Surrogate-model predictions

1. bixbyite In2O3, one Sn atom in place of a host In atom and Si occupying one O site on neighbouring sites: estimated HSE06 (remark: shallow levels aren't counted) transition level above valence band (+1/0) 1.96 eV
2. ceria (CeO2), nearest-neighbor pair of an O interstitial and Ag at a Ce site: ML-predicted HSE06 (remark: shallow levels aren't counted) E(0/-1) − E_VBM 1.19 eV
3. rutile TiO2 [P42/mnm], C_Ti-Y_Ti pair: ML-estimated HSE06 (remark: shallow levels aren't counted) thermodynamic +1/0 level above the valence band 0.53 eV
4. h-BN [P63/mmc], tantalum in place of one boron atom paired with a Cl_i interstitial: estimated HSE06 (remark: shallow levels aren't counted) +3/+1 level, VBM-referenced 1.11 eV